These calculated values have been blurred a little, so none is exact

HfO2 [Pca21], Mg on Hf's site next to a vacancy of O by approximate HSE06 hybrid DFT => (0/−1) charge transition level above the VBM 4.47 eV
monoclinic Ga2O3, lithium-sulfur pair (Li_{Ga}–S_{O}) by approximate HSE06 hybrid DFT => (0/−2) charge transition level above the VBM 2.66 eV
2H-AlN, beryllium-silicon pair (Be_{Al}–Si_{Al}) by approximate HSE06 hybrid DFT => (+1/0) charge transition level above the VBM 0.68 eV
α-Al2O3 [R-3c], germanium-hydrogen pair (Ge_{Al}–H_{i}) by approximate HSE06 hybrid DFT => (+2/0) charge transition level above the VBM 5.01 eV
monoclinic ZrO2 [P21/c], Ga on Zr's site next to Ta on Zr's site by approximate HSE06 hybrid DFT (remark: some electrons of Ga_Zr–Ta_Zr(-3) may be the host's own) => (−1/−3) charge transition level above the VBM 5.26 eV
HfZrO4 [Pc], tantalum-vacancy pair (Ta_{Hf}–V_{O}), compositionally ordered alloy by approximate HSE06 hybrid DFT (remark: some electrons of Ta_Hf–v_O(-5) may be the host's own; Ta_Hf–v_O(-5) may not be converged) => (−3/−5) charge transition level above the VBM 5.45 eV
α-quartz SiO2, phosphorus-vacancy pair (P_{Si}–V_{O}) by approximate HSE06 hybrid DFT => (+1/0) charge transition level above the VBM 5.03 eV
wurtzite GaN, fluorine-fluorine pair (F_{i}–F_{i}) by approximate HSE06 hybrid DFT (remark: the host may rearrange around F_i–F_i(+2); a lower state of F_i–F_i(+2) may be missing; the host may rearrange around F_i–F_i(+1)) => (+2/+1) charge transition level above the VBM 1.52 eV